# A fitted model's guesses for real and hypothetical materials

We ran ML-r2SCAN on NiCoB2 [#31] and found that its bulk modulus B0 is 289 GPa.

We ran ML-r2SCAN on amorphous Si76Ti12Ta12 oxide (remark: a learned potential made the glass) and found that its predicted band gap including tail states is 3.82 eV.

We ran ML-r²SCAN+rVV10 on Y6Mg3O2N2Se6F2 [P-1] and found that its conduction-band effective mass is 1.25 m_0.

When a-Si26Ga20Se54 is calculated with an ML model of a learned potential, the ρ is 3.84 g/cc.

We ran ML-r2SCAN on the (100) surface of KTi2O2N [F-43m] and found that its E_vac − EF is 2.00 eV.

We ran ML-r²SCAN+U and HSE06 on Ni2InAlO5 [#187] and found that its ε∞ is 3.98.

We ran ML-r²SCAN+rVV10 with HSE06 band edges on C2/m TaAs2(100) on Fd-3m La2Hf2O7(110) (remark: this method failed a lab check) and found that its n-SBH is 2.43 eV.

When BaSr7In4Ga8 [#127] is calculated with ML-r2SCAN, the bulk modulus B0 is 36.5 GPa.

When the ZrB2 (10-11) [P6/mmm]/NdAlO3 (10-11) [R-3c] interface is calculated with ML-r²SCAN+rVV10 with HSE06 band edges (remark: this method failed a lab check; 4f levels left out), the n-SBH is 1.59 eV.

When a TaC (100) contact to ML PdS2 is calculated with ML-r²SCAN+rVV10, the unrelaxed work of adhesion is 1.19 J m⁻².

When K2LiIrH6 [#164] is calculated with ML-HSE06, the predicted energy band gap is 4.73 eV.

When KAs2BrO8 [#12] is calculated with ML-HSE06, the predicted energy band gap is 3.53 eV.

We ran ML-r2SCAN on MnFe4Ge6 [#5] and found that its formation energy is 0.06 eV per atom.

When the HoTl (100) [Pm-3m]/Zn2PN3 (100) [Cmc21] interface is calculated with ML-r²SCAN+rVV10 with HSE06 band edges (remark: this method failed a lab check; 4f levels left out), the n-SBH is 1.79 eV.

When the (10-3) face of V3SbS6 [#11] is calculated with ML-r²SCAN+rVV10, the surface energy σ is 0.44 J m⁻².

When Ti6PtGa [#200] is calculated with ML-r2SCAN, the average linear thermal expansion coefficient at 300 K is 8.5 ×10⁻⁶ K⁻¹.

We ran an ML model of a dielectric-dependent hybrid+SOC on a β-Ga1.75In0.25O3/β-Ga0.75Al1.25O3 heterostructure, pseudomorphic on β-Al0.25In0.25Ga1.5O3(001) (remark: this method failed a lab check) and found that its band offset CBM(second layer) − CBM(first layer) is 1.18 eV.

When GaP/InAs0.3125P0.6875 on Al0.875Ga0.125Sb(001) is calculated with ML-HSE06+SOC (remark: this method failed a lab check), the band offset CBM(second layer) − CBM(first layer) is 0.03 eV.

When amorphous SiO2/HfO2 with an oxide layer of 50% Al and 50% Y, at 3.6×10¹⁴ cations/cm² is calculated with ML-r2SCAN (remark: a learned potential made the glass; this method failed a lab check; the HfO2 is largely crystalline), the threshold voltage shift is -0.171 V.

We ran ML-r²SCAN+rVV10 on CsCaSb [#62] (temperature: 300) and found that its direction-averaged phonon thermal conductivity of the isotopically pure crystal at 300 K from the Boltzmann transport equation with r2SCAN is 1.13 W/m-K.

When Rb3SrSc3AlF17 [#2] is calculated with ML-r2SCAN, the conduction-band effective mass is 18.7 m_0.

When substitutional oxygen on the sulfur site in HfS3 [#63] is calculated with ML-DD-RSH-CAM (remark: further charges may be stable), the ε(0/1−) − Ev is 1.88 eV.

When BaPdGe2 [#59] is calculated with ML-r2SCAN, the electron-phonon resistivity at 300 K is 39.3 μΩ-cm.

We ran ML-r2SCAN on CuCd2InSe4 [#8] and found that its unscreened plasma frequency is 0.39 eV.

When substitutional chlorine on the oxygen site in Zn2SnO4 [#65] is calculated with ML-HSE06 (remark: further charges may be stable), the ε(1+/0) − Ev is 2.45 eV.

When amorphous 71SiO2-29Y2O3 (mol%) is calculated with ML-r2SCAN (remark: a learned potential made the glass), the static dielectric constant is 9.9.

We ran ML-r2SCAN on Hf5Zr5Al3Ge3 [#113] and found that its electron-phonon resistivity at 300 K is 90 μΩ-cm.

When Te on Sc's site in YScTe3 [Pnma] is calculated with ML-HSE06 (remark: further charges may be stable), the ε(0/1−) − Ev is 0.50 eV.

We ran an ML model of a dielectric-dependent hybrid+SOC on a β-In0.5Al0.5GaO3/β-Ga0.5Al1.5O3 heterostructure, pseudomorphic on β-Al1.5In0.5O3(010) (remark: this method failed a lab check) and found that its band offset VBM(first layer) − VBM(second layer) is 0.39 eV.

We ran ML-r2SCAN on the (103) face of Ni5Zn2Al [#139] and found that its E_vac − EF is 4.55 eV.

When CdZnCu2F8 [#33] is calculated with ML-r²SCAN+U, the predicted energy band gap is 3.06 eV.

When a Ni2B/Si (100) Schottky contact, with segregated Hf is calculated with ML-r²SCAN with HSE06 band edges (remark: this method failed a lab check), the n-SBH is 0.46 eV.